MgSiO3 (011) (space group P-1) by ML-r²SCAN => energy of filled surface states above the top of the valence band 0.86 eV
ZnIn2F8 (001) (space group P21/c) by ML-r²SCAN => energy of filled surface states above the top of the valence band 0.69 eV
TaBrO5 (100) (space group P4/n) by ML-r²SCAN => energy of filled surface states above the top of the valence band 0.174 eV
MgHgO2 (120) (space group Pna21) by ML-r²SCAN => energy of filled surface states above the top of the valence band 0.295 eV
Cs2Cu2TiS4 (101) (space group P42/mcm) by ML-r²SCAN => energy of filled surface states above the top of the valence band 0.67 eV
SmAgTiO4 (space group P-421m), (101) surface by ML-r²SCAN => energy of filled surface states above the top of the valence band 0.184 eV
Sb3LaO6 (110) (space group P2/m) by ML-r²SCAN => energy of filled surface states above the top of the valence band 0.218 eV
Sr2HgTeO6 (11-1) (space group P21/c) by ML-r²SCAN => energy of filled surface states above the top of the valence band 0.298 eV
NaH2AsO4 (010) (space group Pna21) by ML-r²SCAN => energy of filled surface states above the top of the valence band 0.405 eV
CaY4Mg2B6O18 (11-20) (space group P3) by ML-r²SCAN => energy of filled surface states above the top of the valence band 0.64 eV
BeGeN2 (010) (space group P21/c) by ML-r²SCAN => energy of filled surface states above the top of the valence band 0.176 eV
CaZnF4 (010) (space group Cmmm) by ML-r²SCAN+U => energy of filled surface states above the top of the valence band 0.265 eV
BaYAgSe3 (011) (space group Cmcm) by ML-r²SCAN => energy of filled surface states above the top of the valence band 0.313 eV
Tl2TiO3 (space group Pnma), (001) surface by ML-r²SCAN+U => energy of filled surface states above the top of the valence band 0.124 eV
RbY(SO3)2 (space group Pnma), (100) surface by ML-r²SCAN => energy of filled surface states above the top of the valence band 0.266 eV
Tl4Cu3WO12 (011) (space group P21/m) by ML-r²SCAN => energy of filled surface states above the top of the valence band 0.219 eV